# Values estimated by a neural network for real and hypothetical materials

With ML-r2SCAN meta-GGA, we obtain for Ni2SrSb2 (space group P4/nmm, no. 129) a plasma frequency ω_p of 4.07 eV.
Calculations on PtNiS4 (space group P2/m, no. 10) with ML-r2SCAN+rVV10 yield a formation enthalpy of -0.38 eV/atom.
Calculations on the (01-11) surface of Rb3AgCr2O8 (space group P-3m1) with ML-r2SCAN+rVV10 yield an ionization potential of 4.98 eV.
Calculations on amorphous As90Ta10 oxide with an ML model of a learned potential yield a mass density of 3.99 g cm⁻³.
Calculations on Hf7Mo5C12 (space group P-62m) with ML-r2SCAN meta-GGA yield an estimated bandgap of 0.00 eV.
With ML-HSE06 hybrid DFT, we obtain for BiAl7In8As16 (space group I-42m, no. 121) an estimated bandgap of 0.26 eV.
With ML-r2SCAN meta-GGA, we obtain for Au10In12Y11La8 (space group Cmmm, no. 65) a bulk modulus B of 68 GPa.
With ML-r2SCAN meta-GGA, we obtain for IrSnCuS4 (space group Imma, no. 74) (remark: without LO-TO splitting) a highest Γ-point phonon frequency of 389 cm^-1.
With ML-r2SCAN+U, we obtain for B2CoCrTe6 (space group R-3) (remark: without LO-TO splitting) a highest Γ-point phonon frequency of 665 cm^-1.
Calculations on FeB4 on InAs(110) with ML-r2SCAN with HSE06 band edges (remark: this method failed a lab check) yield an E_c − E_F at the interface of -0.58 eV.
With ML-HSE06+SOC, we obtain for the In0.6875Ga0.3125As/In0.5625Al0.125Ga0.3125As0.25Sb0.75 heterojunction, pseudomorphic on InAs0.8125P0.1875(001) (remark: this method failed a lab check) a VBO (In0.6875Ga0.3125As − In0.5625Al0.125Ga0.3125As0.25Sb0.75) of -0.53 eV.
With ML-r2SCAN with HSE06 band edges, we obtain for a copper-on-lithium substitution (CuLi) in WLi4O5 (space group P-1, no. 2) (remark: further charges may be stable) a charge-state transition level (0/+) referenced to the VBM of 3.13 eV.
With ML-HSE06+SOC, we obtain for Zn0.875Mg0.125S0.0625Te0.9375/In0.4375Al0.1875Ga0.375As0.4375Sb0.5625 on GaSb(001) (remark: this method failed a lab check) a VBO (Zn0.875Mg0.125S0.0625Te0.9375 − In0.4375Al0.1875Ga0.375As0.4375Sb0.5625) of -0.53 eV.
With ML-r2SCAN meta-GGA, we obtain for Ni2Ta8TmGe2C7 (space group R3, no. 146) a modulus of rigidity (G) of 125 GPa.
With ML-r2SCAN meta-GGA, we obtain for IrPd8Se2 (space group Cmcm, no. 63) a formation enthalpy of -0.07 eV/atom.
Calculations on CaCuSb4O12 (space group C2/c) with ML-r2SCAN meta-GGA yield an electron effective mass of 0.69 m_0.
With ML-HSE06 hybrid DFT, we obtain for FeK4Te3 (space group C2/m, no. 12) a high-frequency relative permittivity of 4.05.
Calculations on CdTe (110) covered by Pd3Sn with ML-r2SCAN with HSE06 band edges (remark: this method failed a lab check) yield an E_c − E_F at the interface of 0.24 eV.
Calculations on a neutral missing potassium atom (VK) in ULi2K2S4 (space group C2/m, no. 12) (K-rich conditions) with ML-r2SCAN+rVV10 yield an E_f of 2.84 eV.
Calculations on LuTm11LaCs3Te21 (space group P2_1/c, no. 14) with ML-HSE06 hybrid DFT yield a high-frequency relative permittivity of 6.64.
Calculations on Cs3SbSe3 (space group P2_13, no. 198) with ML-r2SCAN meta-GGA (remark: without LO-TO splitting) yield a highest Γ-point phonon frequency of 222 cm^-1.
Calculations on the β-AlIn0.25Ga0.75O3/β-Al1.25In0.5Ga0.25O3 heterojunction, pseudomorphic on β-AlGaO3(001) with an ML model of a dielectric-dependent hybrid+SOC (remark: this method failed a lab check) yield a VBO (β-AlIn0.25Ga0.75O3 − β-Al1.25In0.5Ga0.25O3) of -0.09 eV.
Calculations on an iodine-on-sulfur substitution (IS) in MnMg6S8 (space group Fm-3m, no. 225) with ML-HSE06 hybrid DFT (remark: further charges may be stable) yield a charge-state transition level (-/0) referenced to the VBM of 1.89 eV.
With ML-r2SCAN meta-GGA, we obtain for HfDyK3F10 (space group P1, no. 1) a κ_L (avg., isotopically pure, 300 K, r2SCAN-BTE) of 0.96 W/(m K).
With ML-r2SCAN meta-GGA, we obtain for a neutral Se vacancy in Ba2Bi2O2Se3 (space group C2/m) (Se-rich) an E_f of 2.47 eV.
Calculations on Sr2Cu3B4Nb (space group C2/m, no. 12) with ML-r2SCAN meta-GGA yield an estimated bandgap of 0.00 eV.
Calculations on glassy As8Si4S88 with ML-r2SCAN+D3 (remark: a learned potential made the glass) yield a formation energy E_f of -0.06 eV/atom.
Calculations on a (100)-oriented surface of TaGaO4 (space group Pnc2, no. 30) (from the bulk band edges) with ML-HSE06 hybrid DFT yield an ionization potential of 8.74 eV.
With ML-r2SCAN+rVV10, we obtain for bilayer TaTi2S3 (remark: this method failed a lab check) a work of adhesion of 0.471 J/m².
Calculations on Ni2Si on ZnTe(110) with ML-r2SCAN meta-GGA yield a specific interfacial energy of 1.56 J/m².
With ML-r2SCAN meta-GGA, we obtain for Sc2Au5Si3 (space group Cmc21) a plasma frequency ω_p of 2.81 eV.
With ML-r2SCAN meta-GGA, we obtain for Fe3NiBi3TePd24 (space group Fm-3m, no. 225) a modulus of rigidity (G) of 45.5 GPa.